crystal	symmetry	system	theory	remark	result
monoclinic LiMgN4ScW	Pc	-	ML-HSE06	-	ε_inf 5.18
tetragonal AgCuSnTe4Zn	I-4	P_Te, under the most favorable growth conditions for the defect	ML-r²SCAN+rVV10 with HSE06 band edges	further charges may be stable	formation energy ΔE_f with the Fermi level at the center of the bandgap 0.92 eV
amorphous Si-N (45 at.% N, balance Si, density 2.268 g/cm³)	-	-	ML-r²SCAN+rVV10	a learned potential made the glass	energy of formation -0.66 eV atom⁻¹
monoclinic Ge2In5Sr4	P2/m	-	ML-PBEsol	-	room-temperature resistivity 49 uOhm cm
GeS monolayer/TiN(100) interface	-	-	ML-r²SCAN+rVV10	-	unrelaxed W_sep 0.81 J/m²
Ba4Ca4Co4O13	Cmmm	-	ML-HSE06 with spin-orbit coupling	-	estimated energy gap 1.80 eV
monoclinic Fe15Ga15Mg4Mn6 (001) surface	C2/m	-	ML-r2SCAN	-	surface formation energy 1.36 J/m²
Cs3AlF6	Fm-3m	-	ML-HSE06	-	estimated energy gap 8.47 eV
Si0.34375Ge0.65625/Si0.78125Ge0.21875 on Si0.5Ge0.5(001)	-	-	ML-HSE06+SOC	this method failed a lab check	conduction band offset ΔE_c (positive if lower in Si0.34375Ge0.65625) -0.37 eV
orthorhombic B10Ca2Mn	Pbam	neutral v_Ca, Ca-rich regime	ML-r2SCAN	-	energy of formation 3.90 eV
LiBaMnO3	Cmcm	Pb on Mn's site	an ML model of the study of a defect (r²SCAN+rVV10, against HSE06's band edges, with one trapped carrier's self-interaction removed)	further charges may be stable	ΔE_f of the defect at midgap under optimal growth conditions for its formation 1.61 eV
BaGe7P10	P1	Ge on P's site, in the growth that favours it most	ML-r²SCAN with HSE06 band edges	further charges may be stable	formation energy ΔE_f with the Fermi level at the center of the bandgap 0.68 eV
orthorhombic BaF2 (011) surface	Pnma	-	ML-r²SCAN+rVV10	-	VBM depth below vacuum 7.49 eV
P63/mmc Ti(10-10) on P-3m1 SrMg2Sb2(0001), fit 2	-	-	ML-r²SCAN+rVV10 with HSE06 band edges	this method failed a lab check	Φ_Bn 0.31 eV
P63/mmc Dy(0001) on Fm-3m MgS(100)	-	-	ML-r²SCAN+rVV10 with HSE06 band edges	this method failed a lab check; 4f levels left out	Φ_Bn 0.42 eV
In0.4375Al0.4375Ga0.125As0.25P0.75/In0.0625Al0.625Ga0.3125As0.4375P0.5625 on InAs(110)	-	-	ML-HSE06+SOC	this method failed a lab check	conduction band offset ΔE_c (positive if lower in In0.4375Al0.4375Ga0.125As0.25P0.75) -0.03 eV
Hf2Ni/InAs(001) stack	-	-	ML-r²SCAN with HSE06 band edges	this method failed a lab check	Φ_Bn -0.42 eV
amorphous B0.81C0.19 (density 1.972 g/cm³)	-	-	ML-r²SCAN+rVV10	a learned potential made the glass	Young modulus 234 GPa
tetragonal CuPdSn2	P4/mmm	-	ML-r2SCAN	-	Drude plasma frequency 7.34 eV
Cu2Nb3O10	P21/c	-	ML-r2SCAN	-	shear modulus of elasticity 77 GPa
orthorhombic Cd14Se16Sn (013) surface	Pma2	-	ML-r²SCAN+rVV10	-	VBM depth below vacuum 5.84 eV
TiS3 monolayer/Ca2N interface	-	-	ML-r²SCAN+rVV10	-	unrelaxed W_sep 2.91 J/m²
InAs0.4375P0.5625/Al0.6875Ga0.3125As0.625Sb0.375 interface, (001) orientation, at the in-plane lattice constant of InP	-	-	ML-HSE06+SOC	this method failed a lab check	conduction band offset ΔE_c (positive if lower in InAs0.4375P0.5625) 0.87 eV
monoclinic O12SeSn2Sr2Te (100) surface	P2_1	from the bulk band edges	ML-HSE06	-	VBM depth below vacuum 7.69 eV
tetragonal AlGa9In2N12	I-42m	Al_Ga, under the most favorable growth conditions for the defect	ML-r²SCAN with HSE06 band edges	further charges may be stable	formation energy ΔE_f with the Fermi level at the center of the bandgap -0.16 eV
tetragonal H2STa4Zr	P4/nmm	-	ML-r2SCAN	-	bulk modulus B_0 125 GPa
monolayer BiOI on NiSi2(110)	-	-	ML-r²SCAN+rVV10 with HSE06 band edges	this method failed a lab check	Φ_Bn -0.22 eV
orthorhombic Cd3Ga2S6	Fdd2	neutral v_S, S-rich regime	ML-r²SCAN+rVV10	-	energy of formation 2.44 eV
orthorhombic BrGd2N3Ti (201) surface	Cmmm	-	ML-r2SCAN	-	VBM depth below vacuum 4.14 eV
a-ZrO2/Os3Nb interface	-	-	ML-r2SCAN	a learned potential made the glass; this method failed a lab check	effective metal work function 4.30 eV
hexagonal LuMn6Sn6	P6/mmm	-	ML-r2SCAN	-	shear modulus of elasticity 50 GPa
trigonal Ba6PdPt (10-10) surface	P-31c	-	ML-r2SCAN	-	surface formation energy 0.36 J/m²